formula, space group, system, functional, remark, result
α-FeSi2 on Ge(001), -, -, ML-r2SCAN with HSE06 band edges, this method failed a lab check, electron barrier 0.65 eV
hexagonal CaHfO15Ru2Sr6Tm, "P63/mmc, hexagonal", -, ML-r²SCAN, without LO-TO splitting, highest zone-center phonon frequency 813 cm-1
monolayer GaTe on Tl(0001), -, -, ML-r2SCAN+rVV10, -, unrelaxed work of separation 0.37 J/m²
amorphous 73.9La2O3–15.7TiO2–10.4SiO2 (mol%), -, -, an ML model of a learned potential, -, density 5.70 g/cm³
amorphous 81.8Ga2O3–18.2SiO2 (mol%), -, -, ML-r2SCAN+rVV10, a learned potential made the glass, formation energy -2.11 eV/atom
trigonal sodium thallium gold telluride NaTlAu2Te2, "P-3m1, trigonal", (10-12) surface, ML-r2SCAN+rVV10, -, work function 4.36 eV
monoclinic B6Be21N20, "Pm, monoclinic", "neutral point defect V_N, N-rich conditions", ML-r²SCAN, -, formation energy 4.81 eV
FrAl2F3, P21/m, "(001) surface, from the bulk band edges", ML-HSE, -, ionization energy 3.18 eV
monoclinic Al3P6PbS24Tl2, "Cc, monoclinic", -, ML-r2SCAN+rVV10, -, mean electron effective mass 7.6 m_e
crystalline Mg on amorphous Al2O3, -, -, ML-r²SCAN, a learned potential made the glass; this method failed a lab check, effective work function 3.36 eV
monoclinic Mn7O14Si3, "P21, monoclinic", "point defect Mn_i, under the most favorable growth conditions for the defect", ML-r2SCAN with HSE06 band edges, further charges may be stable, formation energy with Fermi level in mid gap 1.60 eV
GaP(110) contacted by Zr3In, -, -, ML-r²SCAN, -, interface energy -0.66 J/m²
Ga(010)/1L-phosphorene, -, -, ML-r2SCAN+rVV10, -, unrelaxed work of separation 1.14 J/m²
amorphous 73.4SrO–26.6P2O5 (mol%), -, -, ML-r²SCAN, a learned potential made the glass, static dielectric constant 9.6
AlxGa1−xSb (x = 0.5625)/GaAs1−xSbx (x = 0.6875) heterojunction on a (110) InP substrate, -, -, ML-HSE06 + spin-orbit coupling, this method failed a lab check, electron barrier from the first layer into the second -0.12 eV
amorphous 62SnO2–38MgO (mol%), -, -, ML-r2SCAN with HSE06's shift, a learned potential made the glass; this method failed a lab check, estimated Tauc gap 2.73 eV